{"formula": "hexagonal CoHf2As3", "sg": "P-62m, hexagonal", "xc": "ML-DFT (r2SCAN)", "B0 [GPa]": 130}
{"formula": "P63/mmc Mo2GaC(0001) contact on Pca21 Bi2MoO6(100)", "xc": "ML-r2SCAN+rVV10 with HSE06 band edges", "remark": "this method failed a lab check", "n-type Schottky barrier [eV]": 0.3}
{"formula": "Fd-3m SrPd2(110) on Fd-3m ZnAl2S4(100)", "xc": "ML-r2SCAN+rVV10 with HSE06 band edges", "remark": "this method failed a lab check", "n-type Schottky barrier [eV]": 1.0}
{"formula": "hexagonal BaPd3Zn2", "sg": "P6/mmm, hexagonal", "xc": "ML-DFT-PBEsol", "B0 [GPa]": 103}